Estimated by a model fitted to DFT

{"formula": "tetragonal YSi2(103)/bcc Mo(110)", "xc": "ML-estimated r²SCAN+rVV10", "W_sep [J/m2]": 3.64}
{"formula": "rhombohedral SnSb2Te4(0001)/tetragonal Sr4As2O(101)", "xc": "ML-estimated r²SCAN+rVV10", "W_sep [J/m2]": 0.61}
{"formula": "P-6m2 MoP(10-10) on Pm-3m TmTl(111)", "xc": "ML-estimated r²SCAN+rVV10", "W_sep [J/m2]": 2.56}
{"formula": "hexagonal MoC(11-20)/tetragonal YPO4(110)", "xc": "ML-estimated r²SCAN+rVV10", "remark": "this method failed a lab check: work of separation", "W_sep [J/m2]": 1.78}
{"formula": "hexagonal HfB2(0001)/fcc Pd(100)", "xc": "ML-estimated r²SCAN+rVV10", "W_sep [J/m2]": 5.96}
{"formula": "Pd(001) on ZrSi(210) (FeB structure)", "xc": "ML-estimated r²SCAN+rVV10", "remark": "this method has passed no lab check, and failed one on pairs that react", "W_sep [J/m2]": 4.41}
{"formula": "C2/m NbAs2(20-1) on R-3 CrI3(0001)", "xc": "ML-estimated r²SCAN+rVV10", "remark": "this method failed a lab check: work of separation", "W_sep [J/m2]": 0.4}
{"formula": "B2 VTc(110)/monoclinic Bi2O3(10-1)", "xc": "ML-estimated r²SCAN+rVV10", "remark": "this method failed a lab check: work of separation", "W_sep [J/m2]": 1.49}
{"formula": "hexagonal Tc(0001)/hexagonal Ti2InN(0001)", "xc": "ML-estimated r²SCAN+rVV10", "W_sep [J/m2]": 5.33}
{"formula": "tetragonal NbAs(001)/tetragonal Nb4N5(100)", "xc": "ML-estimated r²SCAN+rVV10", "W_sep [J/m2]": 3.26}